compound  symmetry  system  theory  remark  result
amorphous In56B23Co21 oxide  -  -  ML-r2SCAN  a learned potential made the glass  static dielectric constant 13.3
Fm-3m Co(100) on P-3m1 Rb2PtC2(10-10)  -  -  ML-r2SCAN+rVV10 with HSE06 band edges  this method failed a lab check  electron barrier 1.31 eV
tetragonal Ga3AlP4  I-42m  gold atom occupying a gallium lattice site  an ML model of the study of a defect (r2SCAN, against HSE06's band edges)  further charges may be stable  defect's formation energy in mid-gap, under the growth that favours it 1.63 eV
monoclinic Ra3GaSbO7  P2/m  -  ML-r2SCAN  -  electronic permittivity 4.03
trigonal AgScP2Se6  P-31c  arsenic atom occupying a selenium lattice site  ML-r2SCAN+rVV10 with HSE06 band edges  further charges may be stable  transition level above valence band (0/-1) 0.91 eV
a-Si0.87Ba0.13O1.87  -  -  ML-r2SCAN+rVV10  a learned potential made the glass  Young's modulus 59 GPa
amorphous SiO2/HfO2 with a mixed-oxide dipole layer (50% Li, 50% Y, 3.6×10¹⁴ cations/cm²)  -  -  ML-r2SCAN  a learned potential made the glass; this method failed a lab check; the HfO2 is largely crystalline  threshold shift -0.668 V
rhombohedral KLi6TaO6  R-3m  -  ML-r2SCAN+U and HSE06  -  static permittivity 10.6
InAlAs (In content 56.25%)/InAlAs (In content 50%) heterojunction, coherently strained to (110)-oriented Ge  -  -  ML-HSE06 + SOC  this method failed a lab check  hole barrier from the first layer into the second 0.07 eV
a-P0.53La0.4Al0.07O2.03  -  -  ML-r2SCAN+rVV10  a learned potential made the glass  Young's modulus 61 GPa
rhombohedral Zr3Sb2As2  R-3m  -  ML-r2SCAN  -  bulk modulus 62 GPa
cubic metallic silver  P4132  dilute solid solution of chromium  ML-r2SCAN  -  heat of solution from its element 0.79 eV
triclinic C8H12IN3  P-1  -  ML-r2SCAN+rVV10  -  mean electron mass 5.8 m_e
Pd6AuIn5  Immm  -  ML-r2SCAN  -  energy of formation -0.54 eV/atom
triclinic CdLa6O4(PO4)4  P-1  -  ML-HSE06  -  electronic permittivity 3.35
rhombohedral CuNiO2  R-3m  oxygen vacancy defect  ML-HSE06  further charges may be stable  transition level above valence band (0/-1) 1.75 eV
VRh3 deposited on diamond (111)  -  -  ML-r2SCAN with HSE06 band edges  this method failed a lab check  electron barrier 4.19 eV
Ru2Si deposited on germanium (001)  -  -  ML-r2SCAN with HSE06 band edges  this method failed a lab check  electron barrier 0.62 eV
Rh  Fm-3m  dilute V solute  ML-r2SCAN  -  heat of solution from its element -1.73 eV
tetragonal Li4Tl3Pb  I4/mmm  Pb_Li + Li_Pb antisite pair, charge: 0  ML-r2SCAN  -  energy to exchange two nearby atoms 0.72 eV
monoclinic KYMn3AuS6  Cm  -  ML-r2SCAN+rVV10  -  hole mass 1.84 m_e
monoclinic LSO (11-1) deposited on antiperovskite Sr3BiN (110)  -  -  ML-r2SCAN+rVV10 with HSE06 band edges  -  valence offset (film less substrate) -4.87 eV
tantalum (110) in contact with barium tungstate (101) (scheelite structure)  -  -  ML-r2SCAN+rVV10 with HSE06 band edges  -  electron barrier 1.25 eV
trigonal MgGa2Si6Se2  P-3m1  -  ML-GW (G0W0@r2SCAN)  -  estimated band gap 1.54 eV
Ni2Pt5Rh5S8  R-3m  -  ML-r2SCAN  -  estimated band gap 0.00 eV
cubic Nb3Co3C  Fd-3m  neutral niobium vacancy defect, Nb-rich  ML-r2SCAN  -  defect formation energy 3.23 eV
β-Ga2O3/β-(Al0.625Ga0.375)2O3 heterojunction, coherently strained to (−201)-oriented β-AlGaO3  -  -  an ML model of a dielectric-dependent hybrid + SOC  this method failed a lab check  hole barrier from the first layer into the second 0.33 eV
tetragonal Mg3Ga12Al  P4/mmm  -  ML-r2SCAN  -  plasma frequency 8.69 eV
K(OF2)(AsF6)  Pbam  -  ML-r2SCAN+rVV10  -  shear modulus 6.7 GPa
amorphous germanium lanthanum oxynitride (La/(Ge+La) = 0.43, N/(N+O) = 0.22)  -  -  ML-HSE06  a learned potential made the glass  estimated gap with tail states 3.99 eV
hexagonal FeSc2TiO5N  P-6m2  neutral oxygen vacancy defect, O-rich  ML-r2SCAN  -  defect formation energy 4.34 eV
MgP  P42/mnm  -  ML-r2SCAN  -  estimated band gap 1.32 eV